# Estimates from a network trained on simulations for possibly hypothetical materials (not simulated directly)

With ML-r2SCAN with HSE06 band edges, we obtain for ErSb on 4H-SiC(0001) (remark: this method failed a lab check; 4f levels left out) an electron barrier of 1.46 eV.
Calculations on hexalithium uranate (Li6UO6) (R-3m) with ML-DFT-r2SCAN yield a mean lattice thermal conductivity with one isotope of each element at 300 K by the Boltzmann equation in r2SCAN of 11.6 W/(m K).
Calculations on LaC2 on CdTe(110) with ML-DFT-r2SCAN yield an interface energy of -0.65 J/m².
Calculations on melt-quenched amorphous 67.5SnO2-20.5Ta2O5-12ZnO (mol%) with ML-r2SCAN+rVV10 (remark: a learned potential made the glass) yield a density of 7.05 g/cm³.
Calculations on the (101) facet of Al2GeRh (P4/mmm) with ML-DFT-PBEsol yield a work function of 4.46 eV.
With ML-r2SCAN+U+rVV10 and HSE06, we obtain for cobalt(II) hexafluoroantimonate (CoSb2F12) (P-1) a static permittivity of 4.54.
Calculations on the (010) facet of NdSe3SnTl (Imm2) with ML-r2SCAN+rVV10 (remark: 4f levels left out) yield an ionization energy of 4.52 eV.
Calculations on the KTa0.75Nb0.25O3/PbTiO3 interface, (001) orientation, at the in-plane lattice constant of GdScO3 with an ML model of a dielectric-dependent hybrid + spin-orbit coupling (remark: this method failed a lab check) yield a hole barrier from the first layer into the second of -1.16 eV.
Calculations on CaGeO6Pt (P312) with ML-DFT-r2SCAN (remark: without LO-TO splitting) yield a top optical phonon of 682 cm-1.
With ML-r2SCAN+rVV10, we obtain for a neutral Ni vacancy in NiPdSe2 (P-1) (Ni-rich) a defect formation energy of 1.14 eV.
Calculations on a bilayer of Ti5P2S4 with ML-r2SCAN+rVV10 (remark: this method failed a lab check) yield a work of separation of 0.396 J/m².
Calculations on Er2In3Tl3 (Pmmm) with ML-r2SCAN+rVV10 yield an energy of formation of -0.40 eV/atom.
Calculations on the (10-13) facet of Au3LiSn4 (P6_3mc) with ML-DFT-PBEsol yield a work function of 4.21 eV.
With ML-r2SCAN+D3, we obtain for melt-quenched amorphous Sb37La19Se26S18 (remark: a learned potential made the glass) a predicted gap without tail states of 1.63 eV.
Calculations on a Si substitutional on P in LaOPZn (P4/nmm) (at the defect's most favorable μ limit) with ML-r2SCAN with HSE06 band edges (remark: further charges may be stable) yield a formation energy with Fermi level in mid gap of 1.47 eV.
With ML-RPBE, we obtain for the (102) surface of BiCu3N4 (I-42m) an adsorption energy of CH3 by RPBE of 0.39 eV.
Calculations on amorphous B0.9Mg0.1O1.45 on 4H-SiC with ML-r2SCAN with hybrid band edges (remark: a learned potential made the glass; this method failed a lab check) yield an electron barrier of 3.31 eV.
With ML-r2SCAN+rVV10, we obtain for melt-quenched amorphous Ge58As9Ag4S29 (remark: a learned potential made the glass) a Young's modulus of 55 GPa.
With ML-DFT-r2SCAN, we obtain for Ga at infinite dilution in silicon (Si) (Im-3m) a heat of solution from its element of 0.72 eV.
Calculations on Ag5Hf2Ni6 (Pm-3) with ML-DFT-r2SCAN yield a shear modulus of 59 GPa.
Calculations on melt-quenched amorphous C69H31 (1.783 g/cm3) with ML-r2SCAN+rVV10 (remark: a learned potential made the glass) yield a formation energy of 0.24 eV/atom.
With ML-r2SCAN+rVV10 with HSE06 band edges, we obtain for the tetragonal Ti5Si4(100)/monoclinic As2Te3(100) interface (remark: this method failed a lab check) an electron barrier of 0.30 eV.
Calculations on the (11-1) facet of Ca2Cu2Mg3 (C2/m) with ML-DFT-r2SCAN yield a work function of 3.00 eV.
With ML-r2SCAN+rVV10, we obtain for Ba2BiCdP (P2_1/m) (remark: without LO-TO splitting) a top optical phonon of 313 cm-1.